orthorhombic CaMnCoO4 [Pnma] | ML-hybrid DFT (HSE06) | electronic contribution to the dielectric constant: 4.9
Ga–Si–Se glass (56 at.% Ga, 13 at.% Si and 31 at.% Se) | an ML model of a learned potential | density (d): 4.5 g/cm³
monoclinic CaCu4Si4As [C2] | ML-DFT (r2SCAN) | resistivity ρ at 300 K: 22 μΩ·cm
orthorhombic La6ScGaO12 [Cmc21] | ML-DFT (r2SCAN) | mean κ_lat at room temperature with no phonon–isotope scattering (r2SCAN phonon BTE): 3.0 W/mK
tetragonal La3Zr3ZnGa3Tc2 [P4mm] | ML-DFT (r2SCAN) (remark: without LO-TO splitting) | highest Γ-point phonon frequency: 237 cm⁻¹
Cu(Br) alloy at 550 K | ML-DFT (r2SCAN) | free energy of solute segregation to grain boundaries: -1.1 eV
orthorhombic Ta9Cr3Mo4W24 [Cmcm] | ML-hybrid DFT (HSE06) | predicted Eg: 0.0 eV
triclinic C18H34N4O6 [P-1] | ML-r2SCAN+rVV10 | CBM effective mass: 8 m_0
triclinic Y2PdGe4O12 [P-1] | ML-DFT (r2SCAN) | effective mass (holes): 9 m_0
monoclinic Ba2NiTa2O8 [C2/c] | ML-r2SCAN+U | effective mass (holes): 6 m_0
orthorhombic V2Fe3Rh3 [Pmmm], Va(V) (q = 0), V-rich limit | ML-DFT (r2SCAN) | E_f: 2.4 eV
hexagonal Sr3(BO3)As [P63/mmc] | ML-r2SCAN+rVV10 | formation energy from the elements: -2.6 eV per atom
Si–Sb–Te–Se glass (13 at.% Si, 24 at.% Sb, 54 at.% Te and 9 at.% Se) | ML-r2SCAN+D3 (remark: a learned potential made the glass) | ΔEf: 0.0 eV per atom
PtSb on 4H-SiC(000-1) | ML-r2SCAN with HSE06 band edges (remark: this method failed a lab check) | φBn: 1.2 eV
rhombohedral SrZn6Pd7F42 [R-3] | ML-hybrid DFT (HSE06) | predicted Eg: 3.7 eV
triclinic SrGeO2 [P1] | ML-HSE06, on the structure from r2SCAN+U | electronic contribution to the dielectric constant: 4.1
HfSe2 monolayer on a RuAl(110) electrode | ML-r2SCAN+rVV10 with HSE06 band edges (remark: this method failed a lab check) | φBn: 0.3 eV
AlSiON glass (24.4 at.% Al, 15 at.% Si, 48.5 at.% O and 12.1 at.% N) | ML-r2SCAN+rVV10 (remark: a learned potential made the glass) | Young's modulus: 146 GPa
FrMnVF6 [Imma] | ML-r2SCAN+U and HSE06 | static εr: 8
monoclinic PbTi3O7(001)/cubic CaS(100) heterojunction | ML-r2SCAN+rVV10 with HSE06 band edges | VBM of PbTi3O7 relative to CaS: -0.9 eV
TiPI [Pmmn] | ML-r2SCAN+rVV10 | incompressibility: 34 GPa
Sc2SbAg3 [C2/m] | ML-r2SCAN+rVV10 | predicted Eg: 0.0 eV
orthorhombic Pd3VTe4 [Cmm2], Te/Pd site exchange, charge: 0 | ML-DFT (r2SCAN) | formation energy of a close antisite pair: 2.0 eV
Al(Se) alloy at 550 K | ML-DFT (r2SCAN) | free energy of solute segregation to grain boundaries: -0.9 eV
orthorhombic Fr3As2Cl9 [Pnma], (101) surface | ML-DFT (r2SCAN) | VBM depth below vacuum: 5.9 eV
hexagonal Sr37Hf3Ge3As13N12 [P63mc] | ML-r2SCAN, quasi-harmonic to first order | direction-averaged linear expansion coefficient αL(300 K) computed with the r2SCAN functional: 12 ×10⁻⁶ K⁻¹
silicon aluminum barium yttrium oxide glass (Al/(Si+Al+Ba+Y) = 0.22, Ba/(Si+Al+Ba+Y) = 0.14, Y/(Si+Al+Ba+Y) = 0.04) | ML-r2SCAN with HSE06's shift (remark: a learned potential made the glass; this method failed a lab check) | predicted optical band gap (Tauc): 6.5 eV
triclinic Tl2CdSnTe4 [P-1], Tl(Cd) | ML-DD-RSH-CAM (remark: further charges may be stable) | (0/-1) CTL above the VBM: 0.2 eV
Al0.0625Ga0.9375As0.3125P0.6875/In0.75Al0.25As0.0625P0.9375 heterojunction on a (001) GaAs substrate | ML-HSE06 with spin–orbit coupling (remark: this method failed a lab check) | CBM of In0.75Al0.25As0.0625P0.9375 relative to Al0.0625Ga0.9375As0.3125P0.6875: 0.0 eV
AlxGa1−xAs (x = 0.8125)/InxAl1−xAs (x = 0.25) heterojunction on a (001) AlAs0.5625P0.4375 substrate | ML-HSE06 with spin–orbit coupling (remark: this method failed a lab check) | VBM of Al0.8125Ga0.1875As relative to In0.25Al0.75As: -0.1 eV
tetragonal HgBeSe2 [I-42d], Co(Be), in the growth limit that most favours this defect | ML-r2SCAN with HSE06 band edges (remark: further charges may be stable) | E_form (EF at midgap): 0.2 eV
orthorhombic Ba3Ti3Mn2O12 [Pbcn] | ML-r2SCAN+U and HSE06 | electronic contribution to the dielectric constant: 4.1